Compound	Space group	Theory	Average linear thermal expansion coefficient at 300 K [ppm/K]
PdAlTe₂	R3m	ML-r2SCAN meta-GGA	8.9